{"compound": "K₂BaZnH₆ (potassium barium zinc hydride)", "space_group": "Fm3̄m", "method": "ML-r²SCAN", "bulk modulus [GPa]": 27.5}
{"compound": "film of Ca(111) on SrZn₂As₂(0001)", "method": "ML-r²SCAN+rVV10 with HSE06 band edges", "remark": "this method failed a lab check", "electron barrier [eV]": 0.47}
{"compound": "Ba-Ca-Mg-Zn compound Ba₆Ca₆Mg₂Zn", "space_group": "P1", "system": "Zn–Ca antisite pair, charge: 0", "method": "ML-r²SCAN", "energy to exchange two nearby atoms [eV]": 0.46}
{"compound": "amorphous B60Hf27Si13 oxynitride with 32% N", "method": "ML-r²SCAN+rVV10", "remark": "a learned potential made the glass", "density [g/cm³]": 4.53}